Machine-learning estimates, not calculations

Crystal; Symmetry; System; Method; Remark; Result
bixbyite Sc2O3; -; nearest-neighbor pair of an extra, interstitial chromium atom and substitutional chlorine on the oxygen sublattice; ML-estimated HSE06; -; binding energy for Cl_O(+1) + Cr_i(+2) → Cl_O–Cr_i(+3) -0.42 eV
wurtzite GaN; -; first-neighbour pair formed by an interstitial Cu atom and the Mo_Ga substitutional defect; ML-predicted HSE06; shallow levels aren't counted; location of ε(+4/+3) above the valence band edge 0.37 eV
rutile SnO2; P42/mnm; complex of a phosphorus atom occupying a tin site and a nickel atom at an interstitial site; surrogate HSE06; -; binding energy of the pair in charge state +1 0.75 eV
beta-Ga2O3; -; Re_Ga-Zn_Ga complex; ML-estimated HSE06; -; binding energy at E_F = the host's own trapped hole's level 0.38 eV